Estimated by a model fitted to DFT

{"formula": "wurtzite AlN", "sg": "P63mc", "case": "As substituting for N next to Mo substituting for Al", "xc": "surrogate HSE06", "remark": "shallow levels aren't counted", "thermodynamic charge transition level (+1/0) from the valence band [eV]": 3.4}
{"formula": "monoclinic HfO2", "case": "Cd on Hf's site next to Mg on Hf's site", "xc": "estimated HSE06", "binding energy of the +1 complex [eV]": 0.83}
{"formula": "SiC", "case": "substitutional I on the Si sublattice diffusing with a Si vacancy with charge -2, 4H", "xc": "ML-r2SCAN", "migration barrier [eV]": 4}
{"formula": "α-quartz SiO2", "case": "Al at a Si site next to Sr on the Si site", "xc": "surrogate HSE06", "binding energy (positive if they attract) (Al_Si(-1) + Sr_Si(-1) → Al_Si–Sr_Si(-2)) [eV]": -0.18}
{"formula": "germanium", "case": "germanium interstitial beside substitutional aluminum on the germanium sublattice", "xc": "estimated HSE06", "association energy for Al_Ge(-1) + Ge_i(+2) → Al_Ge–Ge_i(+1) [eV]": 1.28}
{"formula": "monoclinic ZrO2", "case": "Sn_Zr-F_i complex", "xc": "ML-predicted HSE06", "binding energy of the neutral pair [eV]": 0.06}
{"formula": "c-Si", "case": "interstitial Cu next to interstitial Mn", "xc": "ML-estimated HSE06", "pair binding energy for a Fermi level at mid-gap [eV]": 0.15}
{"formula": "θ-Al2O3", "case": "vacancy on the O sublattice in the first coordination shell of a single Lu atom replacing Al", "xc": "surrogate HSE06", "remark": "shallow levels aren't counted", "ε(0/-1) above the valence band maximum [eV]": 6.04}